Rough figures, taken from calculations and perturbed at random

Within approximate HSE06, a pair made of a F dopant on an O site and a S dopant on an O site in alpha-quartz silica [P3221, no. 154] is found to have a binding energy (positive if they attract) (Fermi level at the conduction band's bottom) of 0.51 eV.
A vacancy of La next to a vacancy of O in hexagonal La2O3 [P-3m1] was studied in approximate HSE06 (remark: the host may rearrange around v_La–v_O(+2); a lower state of v_La–v_O(+2) may be missing; the host may rearrange around v_La(0)), where its binding energy (positive if they attract) (Fermi level at the host's own trapped hole's level) equals 1.04 eV.
A pair made of a N dopant on an O site and an Y dopant on a Hf site in hafnium oxide [Pca21, no. 29] was studied in approximate HSE06 (remark: N_O–Y_Hf(+4) has rearranged away from the named sites; N_O–Y_Hf(+4) may not be converged; the host may rearrange around N_O(+5); N_O(+5) may not be converged), where its binding energy (positive if they attract) (N_O(+5) + Y_Hf(-1) → N_O–Y_Hf(+4)) equals 1.21 eV.
Within approximate r2SCAN, B migration by the interstitial mechanism in Cu2O [Pn-3m] (cuprite, charge -1) (remark: The program warned of excitonic_instability at the lowest form or on the highest hop, so an electronic state may not be the lowest; The lowest form's or the saddle's largest moves, in the smaller cell and then in HSE06, add up to over 0.8 Å, so HSE06's value is less sure) is found to have a migration barrier (in all three dimensions) of 2.39 eV.
Within approximate HSE06, a pair made of a Ga dopant on a Ti site and an O-site vacancy in rutile titanium dioxide (remark: sensitive to the host's soft mode) is found to have a binding energy (positive if they attract) (Ga_Ti(-1) + v_O(+2) → Ga_Ti–v_O(+1)) of 0.28 eV.
Within approximate HSE06, a pair made of a Li dopant on a Ga site and a N dopant on an O site in beta-gallium oxide is found to have a binding energy (positive if they attract) (between neutral defects) of 2.01 eV.
Within approximate HSE06, a pair made of a Zn dopant on a Ga site and a Zn dopant on a Ga site in gallium arsenide is found to have a binding energy (positive if they attract) (Fermi level at mid-gap) of -0.29 eV.
Within approximate HSE06, a pair made of Te on a lattice site and a C interstitial defect in silicon is found to have a binding energy (positive if they attract) (Te_Si(+2) + C_i(0) → Te_Si–C_i(+2)) of 0.96 eV.
Within approximate HSE06, P on Si's site next to a vacancy of Hf in HfSiO4 [I41/amd] (remark: P_Si–v_Hf can rearrange into a lower defect) is found to have a transition level above valence band (-1/-3) of 1.89 eV.
C migration by the vacancy mechanism in GeO2 [P3121] (α-quartz, on O's site, paired with a vacancy of O, charge 0, unpaired electrons: 2) was studied in approximate r2SCAN, where its migration barrier (in all three dimensions) equals 2.35 eV.
A pair made of a Hf dopant on a Si site and a Si-site vacancy in beta-silicon nitride was studied in approximate HSE06 (remark: Hf_Si–v_Si(0) can rearrange into a lower defect; the host may rearrange around Hf_Si–v_Si(0); the host may rearrange around Hf_Si–v_Si(-1); Hf_Si–v_Si can rearrange into a lower defect), where its transition level above valence band (0/-1) equals 1.69 eV.
Within approximate r2SCAN, C hopping between interstitial positions in molybdenum disulfide [P63/mmc, no. 194] (bulk 2H, q=0) is found to have a migration barrier (within the (0 0 1) plane) of 2.71 eV.
Si on In's site next to interstitial O in bixbyite In2O3 [Ia-3] was studied in approximate HSE06, where its transition level above valence band (+1/-1) equals 2.26 eV.
A pair made of a Hf dopant on an Al site and interstitial O in corundum (alumina) was studied in approximate HSE06, where its binding energy (positive if they attract) (Hf_Al(+1) + O_i(+1) → Hf_Al–O_i(+2)) equals -0.23 eV.
Within approximate HSE06, a pair made of a Fe dopant on a Ga site and an O dopant on a N site in gallium nitride is found to have a binding energy (positive if they attract) (Fe_Ga(-1) + O_N(+1) → Fe_Ga–O_N(0)) of 0.9 eV.
Within approximate HSE06, N hopping between interstitial positions in yttrium fluoride [Pnma, no. 62] (orthorhombic, q=-3) (remark: r2SCAN's barrier changed by +0.31 eV from the smaller supercell to the larger, so it may not be converged in the cell's size) is found to have a migration barrier (along [0 0 1]) of 1.39 eV.
Within approximate HSE06, a pair made of an O dopant on a P site and a H interstitial defect in gallium phosphide is found to have a binding energy (positive if they attract) (between neutral defects) of 2.55 eV.
Within approximate HSE06, Ti on Si's site next to interstitial O in 4H-SiC [P63mc] is found to have a transition level above valence band (0/-2) of 2.5 eV.
Within approximate HSE06, a pair made of Mg on a lattice site and P on a lattice site in carbon [Fd-3m, no. 227] is found to have a transition level above valence band (+1/0) of 2.05 eV.
Within approximate HSE06, a pair made of a Si dopant on a Ga site and a Zn-site vacancy in IGZO [P2/m, no. 10] (ordered alloy) is found to have a binding energy (positive if they attract) (Si_Ga(+1) + v_Zn(-2) → Si_Ga–v_Zn(-1)) of 0.94 eV.
A pair made of a N dopant on a Te site and a H interstitial defect in zinc telluride was studied in approximate HSE06, where its binding energy (positive if they attract) (between neutral defects) equals 3.71 eV.
A pair made of a La dopant on a Hf site and a Ti dopant on a Hf site in ordered Hf0.5Zr0.5O2 [Pc, no. 7] (ordered alloy) was studied in approximate HSE06 (remark: the host may rearrange around La_Hf–Ti_Hf(+1)), where its transition level above valence band (+1/0) equals 0.22 eV.
Within approximate HSE06, a Sb-vacancy complex in germanium is found to have a binding energy (positive if they attract) (Sb_Ge(+1) + v_Ge(-3) → Sb_Ge–v_Ge(-2)) of 1.37 eV.
A pair made of a C dopant on a B site and a C dopant on a N site in c-boron nitride was studied in approximate HSE06, where its transition level above valence band (+1/0) equals 0.47 eV.
Within approximate r2SCAN, the Ge–vacancy pair moving on the Al sublattice in aluminum arsenide (q=-2) is found to have a migration barrier (in all three dimensions) of 2.24 eV.
Within approximate HSE06, a pair made of a P dopant on a Si site and a Sb dopant on a Si site in zinc-blende Si0.5Ge0.5 (ordered alloy) (remark: P_Si(+1) can rearrange into a lower defect) is found to have a binding energy (positive if they attract) (Fermi level at mid-gap) of -0.23 eV.
The N–vacancy pair moving on the O sublattice in beryllium oxide [P63mc, no. 186] (wurtzite, q=+1) was studied in approximate r2SCAN, where its migration barrier (within the (0 0 1) plane) equals 2.23 eV.
A pair made of a Ga dopant on an Al site and interstitial N in aluminum nitride was studied in approximate HSE06, where its transition level above valence band (+1/0) equals 2.28 eV.
Na migration by the interstitial mechanism in LaAlO3 [R-3c] (rhombohedral, charge +1) was studied in approximate HSE06, where its migration barrier (in all three dimensions) equals 1.15 eV.
Within approximate HSE06, a pair made of antisite As on the B sublattice and a Be dopant on a B site in cubic boron arsenide is found to have a transition level above valence band (0/-1) of 1.1 eV.
Within approximate HSE06, a pair made of a F dopant on an O site and a Ga dopant on a Sn site in α-tin monoxide [P4/nmm, no. 129] is found to have a transition level above valence band (+2/0) of 0.74 eV.
Within approximate r2SCAN, Zr migration by the vacancy mechanism in TiC [Fm-3m] (rock-salt, on Ti's site, paired with a vacancy of Ti) (remark: The C atoms round a vacancy of Ti can bond to each other in many ways, of which a search meets only some) is found to have a migration barrier (in all three dimensions) of 5.63 eV.